Surrogate-model predictions

Fe replacing a Hf atom next to interstitial C in polar orthorhombic HfO2 was studied in ML-HSE06, where its pair binding energy at total charge -2 equals 1.11 eV.